At the ML-r2SCAN+rVV10 level, Zn<sub>0.74</sub>W<sub>0.17</sub>In<sub>0.09</sub>O<sub>1.385</sub> glass (remark: a learned potential made the glass) shows an energy of formation ΔE<sub>f</sub> of -1.78 eV atom⁻¹.
At the ML-r²SCAN level, the MgZrAsPd<sub>11</sub>(001) surface (#122) shows a γ<sub>surf</sub> of 1.41 J m⁻².